Estimates for ideal, clean interfaces

When Fm-3m LaS(100) on Pm-3m TbHg(100) is calculated with ML-r2SCAN+rVV10, the work of interfacial separation is 1.6 J m⁻². When a film of Pm-3m TmAu(100) on P42/mnm TiO2(100) is calculated with ML-r2SCAN+rVV10 (remark: this method failed a lab check: work of separation), the work of interfacial separation is 2.4 J m⁻². We ran ML-r2SCAN+rVV10 on a film of I-4 Ti3Ge(110) on P42/mnm MnF2(101) (remark: this method failed a lab check: work of separation) and found that its work of interfacial separation is 2 J m⁻². We ran ML-r2SCAN+rVV10 on a film of P42/mnm Ti2N(110) on Pm-3m Sr3SnO(100) and found that its work of interfacial separation is 2 J m⁻². When a film of Fm-3m Co2FeAl(100) on Fdd2 Y3Ge5(001) is calculated with ML-r2SCAN+rVV10, the work of interfacial separation is 4.6 J m⁻². We ran ML-r2SCAN+rVV10 on a film of Pnnm CrB4(001) on P21/m ZrSe3(001) (remark: this method failed a lab check: work of separation) and found that its work of interfacial separation is 1 J m⁻². When Pnma ZrGe(010) on Fm-3m Cs2PbCl6(110) is calculated with ML-r2SCAN+rVV10 (remark: this method failed a lab check: work of separation), the work of interfacial separation is 1.7 J m⁻². When P63/mmc Sr(0001) on Fm-3m InTe(100) is calculated with ML-r2SCAN+rVV10, the work of interfacial separation is 1.5 J m⁻². We ran ML-r2SCAN+rVV10 on a film of P-62m Pd2Si(10-10) on P21/m Pt6Si5(001) and found that its work of interfacial separation is 3.9 J m⁻². When a film of Fm-3m Ac(111) on I-42d CuBS2(101) is calculated with ML-r2SCAN+rVV10 (remark: this method failed a lab check: work of separation), the work of interfacial separation is 2 J m⁻². When a film of Fm-3m CoSi2(111) on P63/mmc AlTi4N3(0001) is calculated with ML-r2SCAN+rVV10, the work of interfacial separation is 4.5 J m⁻². When a film of I4/mmm TiGa3(112) on Pnna GeAsSe(001) is calculated with ML-r2SCAN+rVV10 (remark: this method failed a lab check: work of separation), the work of interfacial separation is 0.8 J m⁻². We ran ML-r2SCAN+rVV10 on Fm-3m Th(111) on F-43m ScAuSn(110) (remark: this method failed a lab check: work of separation) and found that its work of interfacial separation is 2.6 J m⁻². We ran ML-r2SCAN+rVV10 on CuAu(101)/ZrSiO4(100) (remark: this method failed a lab check: a work of adhesion's change between two substrates) and found that its work of separation (WoS) is 0.7 J m⁻². We ran ML-r2SCAN+rVV10 on P3221 SiO2(10-10) on P-3m1 Cs2PtC2(11-20) and found that its work of interfacial separation is 1.4 J m⁻². When a film of P63/mcm Mn5Ge3(10-10) on P63mc CdSe(11-20) is calculated with ML-r2SCAN+rVV10 (remark: this method failed a lab check: work of separation), the work of interfacial separation is 0.9 J m⁻².